Estimated by a model fitted to DFT

Y<sub>2</sub>C(10-14)/Ca<sub>2</sub>ZnN<sub>2</sub>(001) | ML-estimated r²SCAN+rVV10 (remark: this method failed a lab check: work of separation) | work of separation (WoS) 2.3 J/m²
VRh<sub>3</sub>(100)/ZnSiAs<sub>2</sub>(110) | ML-estimated r²SCAN+rVV10 (remark: this method failed a lab check: work of separation) | work of separation (WoS) 3.2 J/m²
V<sub>2</sub>AlC(0001)/Ba<sub>5</sub>Nb<sub>4</sub>O<sub>15</sub>(0001) | ML-estimated r²SCAN+rVV10 (remark: this method failed a lab check: work of separation) | work of separation (WoS) 2 J/m²
PtTe(0001)/Nb<sub>3</sub>Se<sub>4</sub>(11-20) | ML-estimated r²SCAN+rVV10 | work of separation (WoS) 0.4 J/m²
Ti<sub>2</sub>C(100)/cubic GaN(100) | ML-estimated r²SCAN+rVV10 (remark: this method failed a lab check: work of separation) | work of separation (WoS) 4.4 J/m²
GeSe(100)/BaCu<sub>4</sub>S<sub>3</sub>(011) | ML-estimated r²SCAN+rVV10 | work of separation (WoS) 0.6 J/m²
YPtSb(100)/MgSb<sub>2</sub>O<sub>6</sub>(001) | ML-estimated r²SCAN+rVV10 | work of separation (WoS) 2.9 J/m²
ScSe(100)/CuSe<sub>2</sub>(101) | ML-estimated r²SCAN+rVV10 | work of separation (WoS) 1.9 J/m²
PrN(100)/Si(100) | ML-estimated r²SCAN+rVV10 | work of separation (WoS) 2.7 J/m²
R-3m CdCN2(01-12) on R-3m Bi2Se3(0001) | ML-estimated r²SCAN+rVV10 | work of separation (WoS) 0.4 J/m²
P21 Te2O5(001) on F-43m BeS(110) | ML-estimated r²SCAN+rVV10 | work of separation (WoS) 1.2 J/m²
Zr<sub>2</sub>Ni(110)/Sm(0001) | ML-estimated r²SCAN+rVV10 | work of separation (WoS) 2.8 J/m²